ML-r2SCAN predicts that Ca/Ba site exchange in Ba-Ca-Au compound BaCa2Au4 (No. 2) (charge: 0) has an energy to exchange two nearby atoms of 0.0 eV.
ML-r2SCAN predicts that Cu/Zn site exchange in Zn17Cu7Si6Pt3 (No. 225) (charge: 0) has an energy to exchange two nearby atoms of 0.0 eV.